| compound | theory | interface energy [J/m²] |
|---|---|---|
| GdSi2 on GaN(0001) | ML-r2SCAN | 0.37 |
| Nb3In on ZnS(110) | ML-r2SCAN | 0.48 |
| Rh2Sn on O-terminated diamond(111) | ML-r2SCAN | -1.36 |
| YZn on ZnSe(110) | ML-r2SCAN | -1.38 |
| NbCrN on 4H-SiC(0001) | ML-r2SCAN | 0.43 |
| Sc on BAs(001) | ML-r2SCAN | -1.93 |
| CoSn2 on diamond(001) | ML-r2SCAN | 4.12 |
| Sc3In on GaN(10-10) | ML-r2SCAN | -2.65 |
| YPb3 on 3C-SiC(110) | ML-r2SCAN | 1.83 |
| YH2 on H-terminated diamond(111) | ML-r2SCAN | -0.01 |
| Ni3Si on ZnSe(001) | ML-r2SCAN | 1.52 |
| La3Sn7 on GaP(110) | ML-r2SCAN | 0.30 |